Estimates for ideal, clean interfaces

ML-estimated r²SCAN+rVV10 predicts that VIr$_3$(100) deposited on HfW$_2$(100) has an interface separation energy of 6.18 J/m^2.